Properties predicted by machine learning for known or invented materials

CuScTeO6 (P42nm) by ML-HSE06 => estimated band gap E_g 2.2 eV
YSe on 6H-SiC(0001) by ML-r²SCAN with HSE06 band edges (remark: this method failed a lab check) => n-SBH 1.0 eV
rhombohedral perovskite CsGeI3(11-20) with a monoclinic Ta2Se3(10-1) overlayer, coincidence cell 2 by ML-r²SCAN+rVV10 (remark: this method failed a lab check) => work of separation 0.2 J/m2
Sr4V3CrO13 (Pmn21) by ML-r²SCAN+U+rVV10 => modulus of elasticity in shear 48 GPa
BaSe (Fm-3m), Y on Ba's site by ML-HSE06 (remark: further charges may be stable) => E(1+/0) - E_VBM 2.8 eV
hexagonal V2AlC(0001) on orthorhombic Al2TiO5(010) by ML-r²SCAN+rVV10 with HSE06 band edges (remark: this method failed a lab check) => n-SBH 0.6 eV
orthorhombic MnAlZrO5 (Cmc21, no. 36) by ML-HSE06 => estimated band gap E_g 3.1 eV
VNiAu (P4/nmm) by ML-GGA-PBEsol => compression modulus 197 GPa